R-3m NaYS2(0001) on Cmc21 Ge2ON2(110) by ML-r²SCAN+rVV10 (remark: this method failed a lab check) => interfacial work of separation 0.77 J/m²
Al₂GaI₅S in P1̄, triclinic by ML-r2SCAN => predicted band-gap energy 3.32 eV